Zr4CoNi [I422] by ML-DFT-r2SCAN -> bare plasma frequency ω_pl 2.65 eV
Ca2RhIrN2 [Pmmm] by ML-DFT-r2SCAN -> bare plasma frequency ω_pl 5.52 eV
Nd2Cu7Ge6Te13 [R3m] by ML-r2SCAN+rVV10, from the Fermi surface -> ⟨ω_p⟩ 1.79 eV
BaRh6SiBi3 [R-3m] by ML-DFT-r2SCAN -> bare plasma frequency ω_pl 2.99 eV
Y3NiGa3Sn2 [P-62m] by ML-DFT-r2SCAN -> bare plasma frequency ω_pl 3.55 eV
V9Fe2NiP6 [Pmc2_1] by ML-r2SCAN, from the Fermi surface -> ⟨ω_p⟩ 1.26 eV
HfZr2Ti6Rh3N3 [Pnma] by ML-DFT-r2SCAN -> bare plasma frequency ω_pl 2.35 eV
Pa2Bi6P3Pd9 [Cmc2_1] by ML-DFT-r2SCAN -> bare plasma frequency ω_pl 2.15 eV